Read every value below as a machine-learned estimate of what the stated method would give, not as a calculation or measurement. Some random noise has been added.

The short answer is that the ML-estimated HSE06 pair stabilization energy (energy saved by combining two neutral defects into a neutral complex) for a defect pair in CaF2 with the O interstitial next to a vacant Ca site is about 2.9 eV.
Note that the ML-estimated HSE06 binding energy of the added interstitial for one Pd atom in an interstitial position held at a single In4V defect in silicon (remark: all defects neutral) is 1.7 eV.
Note that the ML-estimated r2SCAN+rVV10 relaxed film-substrate work of separation for the In(101)/Mo2N(100) (anti-anatase structure) boundary decorated with 6.0 atoms/nm² of Mn (remark: this method has passed no lab check, and failed one on pairs that react) is about 2.7 J/m2.
The entry for Zn at a site normally held by Si paired with one Ba atom in place of a host Si atom at nearest-neighbour distance in SiGe, ordered as zinc blende (the real alloy is random) (remark: all defects neutral) records the ML-estimated HSE06 pairwise binding energy as 1.05 eV.
The entry for Mo occupying one Si site and the Co_N substitutional defect in adjacent positions in the orthorhombic Si2N2O lattice records the ML-estimated HSE06 neutral-pair binding energy as 1.5 eV.
Evaluating the best-site segregation energy (interface minus semiconductor interior) for one Pd atom in an interstitial position at the junction of amorphous La0.8Si0.2O1.6 and Si(001) (remark: an idealized interface; a learned potential made the glass) with ML-estimated r2SCAN gives -0.1 eV.
Next is V(110)/rhombohedral perovskite-type LaAlO3(11-20) with H at a dose of 1.4e15 cm^-2 between film and substrate (remark: not checked against measurements), where ML-estimated r2SCAN puts the relaxed separation energy per unit area at 1.1 J/m².
In ML-estimated HSE06, the complex binding energy (sum of the two neutral formation energies minus that of the neutral pair) associated with the nearest-neighbour configuration of the Co_Ge substitutional defect and one H atom in place of a host Ge atom in SiGe is about 0.58 eV.
